Surrogate-model predictions

Pmmn CuTe(001) on Pbcn W2C(010) by ML-estimated r²SCAN+rVV10 → ideal work of separation (W_sep) 1.7 J/m²
film of cubic BP(100) on trigonal SnSe₂(0001) by ML-estimated r²SCAN+rVV10 → ideal work of separation (W_sep) 1.5 J/m²
film of hexagonal LaSeF(101̄0) on tetragonal CsN₃(100) by ML-estimated r²SCAN+rVV10 → ideal work of separation (W_sep) 0.4 J/m²
LaScO₃(001) (orthorhombic perovskite structure)–Zn(0001) interface by ML-estimated r²SCAN+rVV10 (remark: this method failed a lab check: a work of adhesion's change between two substrates) → separation work 0.9 J/m²
film of cubic PdCu₃(111) on rhombohedral TlSbTe₂(0001) by ML-estimated r²SCAN+rVV10 (remark: this method failed a lab check: work of separation) → ideal work of separation (W_sep) 0.9 J/m²
P63/mmc Be(0001) on P3121 BiPO4(0001) by ML-estimated r²SCAN+rVV10 (remark: this method failed a lab check: work of separation) → ideal work of separation (W_sep) 1.3 J/m²
film of hcp Os(0001) on CsCl-type YbIn(100) by ML-estimated r²SCAN+rVV10 → ideal work of separation (W_sep) 3.2 J/m²
film of orthorhombic Nb₂B₃(010) on rutile RuO₂(100) by ML-estimated r²SCAN+rVV10 → ideal work of separation (W_sep) 4.7 J/m²
film of hexagonal Ti(101̄0) on tetragonal TaO₂(100) by ML-estimated r²SCAN+rVV10 → ideal work of separation (W_sep) 3.9 J/m²
Nb₂O₅(100) (B-type pentoxide structure)–Y(0001) interface by ML-estimated r²SCAN+rVV10 (remark: this method failed a lab check: a work of adhesion's change between two substrates) → separation work 3.8 J/m²
P42/nmc HfO2(001) on C2/c BiVO4(010) by ML-estimated r²SCAN+rVV10 → ideal work of separation (W_sep) 2.2 J/m²
film of cubic Laves phase ScNi₂(100) on β-Mo₂N(001) by ML-estimated r²SCAN+rVV10 → ideal work of separation (W_sep) 3.3 J/m²
film of cubic ThN(100) on monoclinic Ta₂Te₃(201̄) by ML-estimated r²SCAN+rVV10 → ideal work of separation (W_sep) 1.3 J/m²
Cmcm YSi(001) on Im-3m Ta(110) by ML-estimated r²SCAN+rVV10 → ideal work of separation (W_sep) 3.1 J/m²
film of hexagonal WC(112̄0) on rhombohedral InF₃(011̄2) by ML-estimated r²SCAN+rVV10 (remark: this method failed a lab check: work of separation) → ideal work of separation (W_sep) 2 J/m²
film of anti-ThCr2Si2-type La₂BiO₂(101) on hexagonal BaAgSb(101̄2) by ML-estimated r²SCAN+rVV10 (remark: this method failed a lab check: work of separation) → ideal work of separation (W_sep) 0.9 J/m²